As3Ga5Te3 (space group Pmm2) was studied in ML-DFT-r2SCAN, where its transverse sound speed equals 2.40 km/s.
Within ML-r2SCAN+rVV10, C4H10N8O6Sr (space group P-1) is found to have a transverse sound speed of 2.37 km/s.
Within ML-DFT-r2SCAN, CaCu5Au (space group R-3m) is found to have a transverse sound speed of 2.09 km/s.
Mn2O6Sr3 (space group Pmm2) was studied in ML-DFT-r2SCAN, where its transverse sound speed equals 3.62 km/s.
Within ML-r2SCAN+rVV10, AgTe2Tl3 (space group P2_1/c) is found to have a transverse sound speed of 1.061 km/s.
AgHf2O8Te (space group Cmmm) was studied in ML-DFT-r2SCAN, where its transverse sound speed equals 3.19 km/s.
Within ML-DFT-r2SCAN, CuFe6Ti5 (space group Immm) is found to have a transverse sound speed of 2.90 km/s.
Sc4Sb2SiTe (space group P2/m) was studied in ML-DFT-r2SCAN, where its transverse sound speed equals 2.93 km/s.
Ba2MgCu4As3 (space group P-4m2) was studied in ML-DFT-r2SCAN, where its transverse sound speed equals 2.37 km/s.
Within ML-r2SCAN+rVV10, CrCu(CS3)(SH) (space group P6_3/m) is found to have a transverse sound speed of 2.25 km/s.
AmCoO6Sb (space group P4_2nm) was studied in ML-r2SCAN+U, where its transverse sound speed equals 3.08 km/s.
Al2Sn2Te5 (space group C2/m) was studied in ML-r2SCAN+rVV10, where its transverse sound speed equals 1.47 km/s.